Approximate values from a learned model for known or invented materials (not simulated directly):

We ran ML-DFT-r2SCAN on the (131) face of Ca$_3$Rh$_8$Ge$_6$ (calcium rhodium germanide) [Fmmm] and found that its work function is 4.1 eV.